Estimated by a model fitted to DFT

β-Ga2O3, one Cl atom in an interstitial position next to one Al atom in place of a host Ga atom by ML-predicted HSE06 -> binding energy with pair and constituents neutral 0.15 eV